Predictions of a model fitted to DFT for known or invented materials

Task: estimate the ML-r2SCAN+rVV10 result for Si–B–Zn–O glass (21.6 at.% Si, 10.6 at.% B, 4.4 at.% Zn and 63.4 at.% O) (remark: a learned potential made the glass).
Answer: Young's modulus E 49 GPa

Task: estimate the ML-r2SCAN+rVV10 result for orthorhombic Cl3LiZn [Cmc2_1, #36] (remark: without LO-TO splitting).
Answer: highest-frequency Γ mode without LO–TO splitting 364 cm^-1